tetragonal ordered Ge0.5Si0.5Se2 (P-42m) was studied in ML-r2SCAN+rVV10, where its effective mass of a hole (m*h) equals 0.91 m_e.

the TiSe2/1L h-BN contact was studied in ML-r2SCAN+rVV10, where its work of separation without relaxation equals 0.26 J m-2.

monolayer ZrNCl on Sb(0001) was studied in ML-r2SCAN+rVV10 with HSE06 band edges (remark: this method failed a lab check), where its Schottky barrier to the conduction band equals 0.22 eV.

Within ML-r2SCAN+rVV10, C13H17ICl2Cr2OPtS (P-1) is found to have an effective mass of a hole (m*h) of 27.4 m_e.

Within ML-DFT (r2SCAN), YNb2O5N (P1) (at 300 K) is found to have a lattice thermal conductivity without isotope scattering of 3.8 W/(m·K).

Within ML-r2SCAN+rVV10, a rhombohedral HoNaS2(0001) slab (R-3m) (from the bulk band edges) (remark: 4f levels left out) is found to have an ionization potential of 3.41 eV.

a triclinic Co7MgLi6O16(22-1) slab (P-1) was studied in ML-DFT (r2SCAN), where its r2SCAN-calculated adsorption energy E_ads for NH3 equals -1.33 eV.

Within ML-DFT (r2SCAN), the (0001) surface of Ho2Rh2Mg (R3) is found to have a workfunction of 3.06 eV.

the PdGa5/ZnO(0001) contact was studied in ML-DFT (r2SCAN), where its γ_int equals 0.46 J m-2.

Within ML-r2SCAN with HSE06 band edges, a fluorine atom occupying an oxygen lattice site in orthorhombic SnIn2O5 (Cmcm) (under the most favorable growth conditions for the defect) (remark: further charges may be stable) is found to have a formation energy (EF = Eg/2) of -1.31 eV.

Within ML-DFT (r2SCAN), a Mg3Ir/ZrO2 stack, with 2 interfacial O atoms per nm² (remark: a learned potential made the glass; this method failed a lab check) is found to have a WF_eff of 3.57 eV.

Within ML-r2SCAN+rVV10 with HSE06 band edges, trigonal MgO2H2(0001)/tetragonal SnO2(110), fit 3 is found to have a hole barrier from the film into the substrate of 2.17 eV.

orthorhombic Tl2ScI2BrF12 (Imm2) was studied in ML-PBEsol+U, where its low-frequency dielectric constant equals 12.0.

CsSrBr3 (P-31m) was studied in ML-hybrid DFT (HSE06), where its ε_inf equals 2.63.

a monoclinic ZrBa3O5(10-2) slab (P2/c) was studied in ML-DFT (r2SCAN), where its E_surf equals 0.66 J m-2.

ZnNbN (Pnma) was studied in ML-hybrid DFT (HSE06), where its predicted energy gap equals 0.00 eV.